Surrogate-model predictions

According to ML-estimated r²SCAN+rVV10, MoP(10-11)/TmTl(110) has an ideal work of separation (W_sep) of 3 J/m2.

According to ML-estimated r²SCAN+rVV10, P-6m2 LiPd(10-11) on R-3c Ni3C(01-12) has an ideal work of separation (W_sep) of 2.9 J/m2.